ML estimates for known or invented materials

According to ML-r2SCAN meta-GGA, BaYRuO6 (P312) (at 300 K) has an isotopically pure lattice thermal conductivity of 2.20 W/(m K).